At the ML-r²SCAN level, MgSnTi2O6 (C2/c) shows a conduction-band effective mass of 4 m₀.
At the ML-r2SCAN+rVV10 with HSE06 band edges level, hexagonal YSi2(10-10) deposited on monoclinic LaTaO4(100) (remark: this method failed a lab check) shows a Schottky barrier height for electrons of 0.6 eV.
According to ML-RPBE, the (100) surface of V5C2 (C2/c) has a DFT-RPBE adsorption energy E_ads of H of -1.0 eV.
According to ML-r2SCAN+rVV10, C12H16N6O20Zn (P-1) has a ΔEf of -0.6 eV atom⁻¹.
According to ML-r2SCAN+rVV10, monolayer BiOCl in contact with Ti(0001) has an ideal work of separation (unrelaxed) of 5.4 J m-2.
According to ML-r2SCAN+rVV10, RbNa2SbS4 (I-42m) has a predicted electronic band gap of 2.6 eV.
At the ML-r²SCAN level, CaMgY4S8 (R3m) shows a valence-band hole effective mass of 2.4 m₀.
At the ML-r2SCAN+rVV10 level, amorphous Al48Y33Hf19 oxide (remark: a learned potential made the glass) shows a formation energy relative to the pure elements of -3.6 eV atom⁻¹.
At the ML-r2SCAN+rVV10 level, the (20-1) facet of Ge5SbTe7 (Cm) shows a surface energy σ of 0.3 J m-2.
At the ML-r²SCAN level, (Al,Lu)Ox-inserted amorphous SiO2/HfO2 (inserted cations: 75% Al, 25% Lu) (remark: a learned potential made the glass; this method failed a lab check; the HfO2 is largely crystalline) shows a shift in threshold voltage of 0.03 V.
At the ML-r2SCAN+rVV10 with HSE06 band edges level, P63mc BeO(10-10) on P42/mnm SnO2(100), fit 3 shows a VBM of the film relative to the substrate of 0.3 eV.
At the ML-r²SCAN level, ordered Ba1.25Ca0.75Si (Pm) shows a modulus of rigidity of 17 GPa.